# Values estimated by a neural network for possibly hypothetical materials (not calculations)

[ML-r²SCAN] Hf2ReIr [Fm-3m]: bulk modulus = 230 GPa
[ML-r²SCAN] Sr6CaTi6Ga2PbO24 [R3c]: bulk modulus = 168 GPa
[ML-GGA-PBEsol] Al2Cu6Ga5Sc2 [P-62m, no. 189]: bulk modulus = 114 GPa
[ML-r²SCAN+rVV10] ZrGeTe4PdRh [Imm2]: bulk modulus = 76 GPa
[ML-r²SCAN+rVV10] Ca4Cl5P [C2/m, no. 12]: bulk modulus = 28.5 GPa
[ML-r²SCAN] YCuThTe4 [Fmm2]: bulk modulus = 44.8 GPa
[ML-r²SCAN] IrNi2Pt [Pmmn, no. 59]: bulk modulus = 259 GPa
[ML-r²SCAN] CdO8P2Th [P-1, no. 2]: bulk modulus = 104 GPa
[ML-r²SCAN] CTh [Fm-3m, no. 225]: bulk modulus = 144 GPa
[ML-r²SCAN+U] O6RuSr2Th [P2_1/c, no. 14]: bulk modulus = 147 GPa
[ML-GGA-PBEsol] HfMnIr4Pt2 [P4/mmm]: bulk modulus = 290 GPa
[ML-r²SCAN+rVV10] MgAu2O4 [I41/amd]: bulk modulus = 80 GPa
[ML-r²SCAN] CoSi2Tm2 [C2/m, no. 12]: bulk modulus = 107 GPa
[ML-r²SCAN] Li3Pd4Zn [Amm2, no. 38]: bulk modulus = 98 GPa
[ML-r²SCAN] B18Li7Pt7Si4Y18 [Pm, no. 6]: bulk modulus = 102 GPa
[ML-r²SCAN] BaLa2PdPt2 [Pnma, no. 62]: bulk modulus = 61 GPa